Machine-learning estimates, not calculations

{"formula": "β-Ga2O3", "sg": "#12", "case": "nearest-neighbor Hf_Ga–Si_Ga pair", "xc": "ML-estimated HSE06", "pair binding energy for neutral pair from neutral constituents (energy released on pairing) [eV]": -0.28}
{"formula": "orthorhombic HfO2", "sg": "#29", "case": "nearest-neighbor I_O–W_Hf pair", "xc": "ML-HSE06", "remark": "shallow levels aren't counted", "double donor level (2+/+) below Ec [eV]": 2.89}
{"formula": "B3 AlAs", "case": "nearest-neighbor Nb_Al–Sn_Al pair", "xc": "ML-predicted HSE06", "pair binding energy for neutral pair from neutral constituents (energy released on pairing) [eV]": 0.39}
{"formula": "bixbyite In2O3", "sg": "#206", "case": "nearest-neighbor Cd_In–Mg_In pair", "xc": "ML-estimated HSE06", "remark": "shallow levels aren't counted", "donor level (+/0) above Ev [eV]": 0.56}
{"formula": "monoclinic ZrHfO4", "sg": "#7", "case": "nearest-neighbor Cu_Hf–Ga_Zr pair, an ordered alloy", "xc": "estimated HSE06", "pair binding energy for Cu_Hf^{×} + Ga_Zr^{×} -> (Cu_Hf-Ga_Zr)^{×} (energy released on pairing) [eV]": 0.97}
{"formula": "α-GaN", "case": "nearest-neighbor Hf_Ga–Hf_Ga pair", "xc": "ML-predicted HSE06", "pair binding energy for neutral pair from neutral constituents (energy released on pairing) [eV]": -0.17}
{"formula": "Al2O3", "sg": "R-3c", "case": "Ta migration by the interstitial mechanism, corundum, charge +3", "xc": "estimated HSE06", "migration barrier [eV]": 3.43}
{"formula": "diamond cubic Si", "sg": "#227", "case": "substitutional In impurity adjacent to an interstitial vanadium atom", "xc": "ML-predicted HSE06", "pair binding energy for In_Si′ + vanadium_i^{•} -> (In_Si-vanadium_i)^{×} (energy released on pairing) [eV]": 0.7}
{"formula": "2H-MoS2", "sg": "P63/mmc", "case": "Li on Mo's site next to Se on S's site", "xc": "ML-predicted HSE06", "pair binding energy for neutral pair from neutral constituents (energy released on pairing) [eV]": 0.33}
{"formula": "C", "sg": "Fd-3m", "case": "O on C's site next to interstitial Ni", "xc": "ML-HSE06", "remark": "shallow levels aren't counted", "double donor level (2+/+) above Ev [eV]": 0.22}
{"formula": "α-quartz SiO2", "sg": "#154", "case": "nearest-neighbor Sc_Si–O_i pair", "xc": "ML-HSE06", "pair binding energy for EF at the CBM (energy released on pairing) [eV]": -0.97}
{"formula": "zincblende CdTe", "case": "nearest-neighbor Ta_Cd–N_i pair", "xc": "surrogate HSE06", "pair binding energy for Ta_Cd^{•} + N_i^{×} -> (Ta_Cd-N_i)^{•} (energy released on pairing) [eV]": 0.39}
{"formula": "BeO", "sg": "P63mc", "case": "Sb migration by the interstitial mechanism, wurtzite, charge -1", "xc": "ML-predicted r2SCAN", "migration barrier [eV]": 1.29}
{"formula": "Ge-I", "case": "nearest-neighbor Ge_i–H_i pair", "xc": "surrogate HSE06", "pair binding energy for EF at the CBM (energy released on pairing) [eV]": 1.37}
{"formula": "zincblende GaAs", "sg": "#216", "case": "nearest-neighbor V_As–Li_i pair", "xc": "estimated HSE06", "pair binding energy for EF at midgap (energy released on pairing) [eV]": 0.56}
{"formula": "wurtzite AlN", "sg": "P63mc", "case": "Ca on Al's site next to Sn on Al's site", "xc": "surrogate HSE06", "pair binding energy for neutral pair from neutral constituents (energy released on pairing) [eV]": 4.2}
{"formula": "zincblende GaP", "sg": "#216", "case": "nearest-neighbor Cl_P–Cl_P pair", "xc": "ML-HSE06", "pair binding energy for Cl_P^{×} + Cl_P^{•} -> (Cl_P-Cl_P)^{•} (energy released on pairing) [eV]": 0.67}
{"formula": "zinc-blende ZnS", "sg": "F-43m", "case": "Zr on Zn's site next to Zr on Zn's site", "xc": "surrogate HSE06", "pair binding energy for Zr_Zn^{••} + Zr_Zn^{••} -> (Zr_Zn-Zr_Zn)^{••••} (energy released on pairing) [eV]": -1.59}
{"formula": "alpha-SnO", "case": "nearest-neighbor Cl_O–N_O pair", "xc": "ML-estimated HSE06", "pair binding energy for Cl_O^{•} + N_O′ -> (Cl_O-N_O)^{×} (energy released on pairing) [eV]": 0.35}
{"formula": "cubic BN", "case": "nearest-neighbor O_N–Re_B pair", "xc": "ML-predicted HSE06", "pair binding energy for neutral pair from neutral constituents (energy released on pairing) [eV]": 2.7}
{"formula": "4H-SiC", "case": "nearest-neighbor P_C–Na_i pair", "xc": "ML-predicted HSE06", "pair binding energy for neutral pair from neutral constituents (energy released on pairing) [eV]": 0.05}
{"formula": "hexagonal ZnO", "sg": "#186", "case": "migration of the C interstitial, wurtzite, q=0", "xc": "ML-estimated r2SCAN", "migration barrier [eV]": 1.58}
{"formula": "MgO", "sg": "Fm-3m", "case": "Ag migration by the interstitial mechanism, rock-salt, charge 0", "xc": "surrogate HSE06", "migration barrier [eV]": 0.38}
{"formula": "A-La2O3", "case": "nearest-neighbor Ge_La–Re_La pair", "xc": "ML-predicted HSE06", "remark": "shallow levels aren't counted", "triple donor level (3+/2+) above Ev [eV]": 3.16}
{"formula": "beta-Si3N4", "case": "nearest-neighbor I_N–V_Si pair", "xc": "ML-predicted HSE06", "pair binding energy for I_N^{••} + V_Si′ -> (I_N-V_Si)^{•} (energy released on pairing) [eV]": 5.86}
{"formula": "cubic Y2O3", "case": "nearest-neighbor Zn_Y–Na_i pair", "xc": "ML-estimated HSE06", "pair binding energy for Zn_Y′′′ + Na_i^{•} -> (Zn_Y-Na_i)′′ (energy released on pairing) [eV]": 1.72}